crystal; space group; system; theory; remark; result
Cd₀.₂₅Mg₀.₇₅S₀.₀₆₂₅Te₀.₉₃₇₅/HgₓMg₁₋ₓTe (x = 0.5625) (substrate: CdTe(001)); -; -; ML-HSE06 + SOC; this method failed a lab check; CBM of Hg₀.₅₆₂₅Mg₀.₄₃₇₅Te relative to Cd₀.₂₅Mg₀.₇₅S₀.₀₆₂₅Te₀.₉₃₇₅ -0.91 eV
GaAs₁₋ₓSbₓ (x = 0.375)/Al₀.₁₈₇₅Ga₀.₈₁₂₅As₀.₆₂₅Sb₀.₃₇₅ (substrate: GaAs(110)); -; -; ML-HSE06 + SOC; this method failed a lab check; VBM of GaAs₀.₆₂₅Sb₀.₃₇₅ relative to Al₀.₁₈₇₅Ga₀.₈₁₂₅As₀.₆₂₅Sb₀.₃₇₅ 0.09 eV
(013) BiTi₅Sc₆CsO₂₁ surface; Ama2, no. 40; -; an ML model of the study of adsorption in HSE06+D4 (starting from r2SCAN's structures); -; H₂O adsorption energy (HSE06+D4) -1.12 eV
Ta₂HgSrO₄N₂; P2₁, no. 4; -; ML-hybrid DFT (HSE06); -; high-frequency dielectric constant 5.84
Sr3Zr2N2O10; I4mm; -; ML-r2SCAN+rVV10; -; shear modulus 48.2 GPa
(10-13) ZnPd₃Y₂Si₄ surface; P3m1, no. 156; -; ML-DFT (r2SCAN); -; E_vac − EF 4.15 eV
ZrI₂ bilayer; -; -; ML-r2SCAN+rVV10; this method failed a lab check; interfacial work of separation 0.250 J/m²
amorphous germanium-selenium-sulfur (14 at.% Ge, 69 at.% Se and 17 at.% S); -; -; ML-r2SCAN+D3; a learned potential made the glass; formation energy per atom -0.03 eV per atom
V₂B₂P₂O₁₁; Cm, no. 8; -; ML-r2SCAN+U+rVV10 and HSE06; -; total (electronic + ionic) dielectric constant 6.51
anticotunnite Mg₂Ge; -; -; ML-r2SCAN, quasi-harmonic to first order; -; mean linear thermal expansion coefficient at 300 K from r2SCAN 19.2 ppm/°C
amorphous B57H26N17 at 2.140 g/cm³; -; -; ML-DFT (r2SCAN); a learned potential made the glass; static dielectric constant 8.7
Ga₂AgAsS₂; I-4m2, no. 119; sulfur-on-arsenic antisite defect; ML-hybrid DFT (HSE06); further charges may be stable; charge-state transition level (+/0) referenced to the VBM 1.27 eV
TiC(100)–1L α-In₂Se₃ (octahedral In down) interface; -; -; ML-r2SCAN+rVV10; -; ideal work of separation (unrelaxed) 0.57 J/m²
Ir(110)–1L MoSSe (S side down) interface; -; -; ML-r2SCAN+rVV10; -; ideal work of separation (unrelaxed) 1.93 J/m²
(111) AlW surface; Fd-3m, no. 227; -; ML-DFT (r2SCAN); -; E_vac − EF 4.44 eV
MnSiO₄; P2/c, no. 13; -; ML-DFT (r2SCAN); -; bulk elastic modulus 272 GPa
AlSn2Bi; P3m1; (11-20) surface; ML-DFT (r2SCAN); -; specific surface energy 0.48 J/m²
GaFe₂YSr₂O₇; Cc, no. 9; at 300 K; ML-r2SCAN+U; -; lattice thermal conductivity κ_pure of isotopically pure material 2.28 W m⁻¹ K⁻¹
Hg₀.₂₅Zn₀.₇₅S₀.₅₆₂₅Se₀.₄₃₇₅/InₓGa₁₋ₓP (x = 0.4375) (substrate: GaAs(110)); -; -; ML-HSE06 + SOC; this method failed a lab check; VBM of Hg₀.₂₅Zn₀.₇₅S₀.₅₆₂₅Se₀.₄₃₇₅ relative to In₀.₄₃₇₅Ga₀.₅₆₂₅P -0.46 eV
MgZnTe₂; I-42d, no. 122; -; ML-r2SCAN, without spin-orbit coupling, over all directions; -; electron band mass 0.173 m_0
amorphous germanium-silicon-arsenic-selenium (11 at.% Ge, 14 at.% Si, 36 at.% As and 39 at.% Se); -; -; ML-r2SCAN with HSE06's shift; "a learned potential made the glass; this method failed a lab check"; estimated optical band gap (Tauc) 1.38 eV
BaSi₂O₂N₂; Pbcn, no. 60; tungsten on the silicon site; ML-r2SCAN with HSE06 band edges; further charges may be stable; charge-state transition level (+/0) referenced to the VBM 3.22 eV
MoRh3 on BAs(001); -; -; ML-DFT (r2SCAN); -; energy per unit interface area 0.93 J/m²
AuPt₃Sn₅Ba₃; R3m, no. 160; neutral barium vacancy, Ba-rich; ML-r2SCAN+rVV10; -; formation energy 3.60 eV
Ba₃Re/HfO₂ interface; -; -; ML-DFT (r2SCAN); "a learned potential made the glass; this method failed a lab check"; effective work function 3.24 eV
AlInMg₂O₅; R3m, no. 160; -; ML-r2SCAN+U and HSE06; -; total (electronic + ionic) dielectric constant 8.3
TlGeCl₃; Pnma, no. 62; -; ML-r2SCAN+rVV10; -; estimated energy gap 2.83 eV
OsGa₃LaCa₂Si₂O₁₄; C2, no. 5; -; ML-hybrid DFT (HSE06); -; high-frequency dielectric constant 3.55
AlₓGa₁₋ₓAs (x = 0.4375)/In₀.₈₇₅Ga₀.₁₂₅As₀.₀₆₂₅P₀.₉₃₇₅ (substrate: In₀.₄₃₇₅Ga₀.₅₆₂₅As(001)); -; -; ML-HSE06 + SOC; this method failed a lab check; CBM of In₀.₈₇₅Ga₀.₁₂₅As₀.₀₆₂₅P₀.₉₃₇₅ relative to Al₀.₄₃₇₅Ga₀.₅₆₂₅As -0.39 eV
Co₂AgKF₈; P2₁/m, no. 11; -; ML-DFT (r2SCAN); -; estimated energy gap 0.47 eV
Y2CoRhMg4; Amm2; -; ML-DFT (r2SCAN); -; estimated energy gap 0.00 eV
Cr₂Li₂O₇; C2/c, no. 15; -; ML-r2SCAN+rVV10; -; electron band mass 8.4 m_0